## LaHf2Ir2 [I4/mmm]
ML-DFT (r2SCAN) results
E_f: -0.9 eV atom⁻¹

## amorphous Y76B24 oxide
ML-r2SCAN+rVV10 results
remark: a learned potential made the glass
E_form: -3.6 eV atom⁻¹

## 1L PdS2/RuAl (110)
ML-r2SCAN+rVV10 with HSE06 band edges results
remark: this method failed a lab check
Schottky barrier to the conduction band: 0.8 eV

## BSe [No. 166], H in an interstitial position
an ML model of the study of a defect (r2SCAN+rVV10, against HSE06's band edges) results
remark: further charges may be stable
E_f(defect) at E_F = (E_V + E_C)/2 for the most favorable chemical potentials: 2.6 eV

## CsCl-type OsSi, (210) surface
ML-r2SCAN+rVV10 results
surface formation energy: 2.5 J m-2

## amorphous 71.8TiO2-28.2Ga2O3 (mol%)
ML-r2SCAN+rVV10 results
remark: a learned potential made the glass
dens.: 4.4 g/cm³

## CuCrSnTe4 [No. 74]
ML-r2SCAN+rVV10 results
bulk modulus: 57 GPa

## Sr7Ta2O12 [No. 155]
ML-hybrid DFT (HSE06) results
electronic part of the relative permittivity (ε_el): 3.4

## amorphous Ge10Y10Ga4Se76
an ML model of a learned potential results
dens.: 4.3 g/cm³

## Ba2Au5Zn3 [No. 72]
ML-DFT (r2SCAN) results
electron-phonon resistivity at 300 K: 60 micro-ohm cm

## Na3PO4 [No. 114], P on the Na site
ML-r2SCAN with HSE06 band edges results
remark: further charges may be stable
ε(+1/0) − E_v: 3.8 eV

## ScAg on ZnO(10-10)
ML-DFT (r2SCAN) results
specific interfacial energy: -4.4 J m-2

## Fe2P-type Pd2Si
ML-DFT (r2SCAN) results
electron-phonon resistivity at 300 K: 19 micro-ohm cm

## In0.875Al0.125As0.5625P0.4375/Al0.6875Ga0.3125As0.5P0.5 on InP(001)
ML-HSE06+SOC results
remark: this method failed a lab check
barrier height for holes going from In0.875Al0.125As0.5625P0.4375 to Al0.6875Ga0.3125As0.5P0.5: 0.1 eV

## Be2ZnCdSe4 [Pm]
ML-DFT (r2SCAN) results
static dielectric constant ε_0: 9

## Bi2O2Te (112) contacted by Pb (110)
ML-r2SCAN+rVV10 with HSE06 band edges results
remark: this method failed a lab check
Schottky barrier to the conduction band: -0.5 eV